compound	symmetry	method	formation enthalpy [eV/atom]
hexagonal CaBe₂N₂	P6₃/mmc, no. 194	ML-r²SCAN	-1.14